Calculated results with some random noise added

* ferroelectric orthorhombic hafnium dioxide, tantalum–silicon defect pair (Ta$_\text{Hf}$–Si$_\text{Hf}$): approximate hybrid DFT (HSE06) transition level above valence band (+1/-1) 4.54 eV